{"compound": "amorphous Si71Co19Al10 oxynitride with 71% N", "method": "ML-r2SCAN+rVV10", "remark": "a learned potential made the glass", "formation energy per atom [eV atom⁻¹]": -1.47}
{"compound": "InIrZrMg", "space_group": "#216", "system": "aluminum atom occupying an indium lattice site", "method": "ML-r2SCAN with HSE06 band edges", "remark": "further charges may be stable", "charge-state transition level (+/0) referenced to the VBM [eV]": 0.01}
{"compound": "(001)-oriented SrCO3 surface", "space_group": "#62", "system": "from the bulk band edges", "method": "ML-HSE", "ionization potential (IP) [eV]": 5.88}
{"compound": "ordered K0.25Na0.75VNiO4", "space_group": "#155", "method": "ML-r2SCAN+U", "heat of formation [eV atom⁻¹]": -2.07}
{"compound": "Al with Nb in solid solution (700 K)", "method": "ML-r²SCAN", "ΔG_seg (bulk → GB) [eV]": -0.37}
{"compound": "La2InSi", "space_group": "Amm2", "method": "ML-GGA-PBEsol", "heat of formation [eV atom⁻¹]": -0.64}
{"compound": "CrSi8As7S8", "space_group": "#1", "method": "ML-r2SCAN+rVV10", "average electron effective mass [m0]": 2.64}
{"compound": "(100)-oriented AuCuSe3 surface", "space_group": "#15", "method": "ML-r²SCAN", "ΔE_S* (r2SCAN) [eV]": 0.68}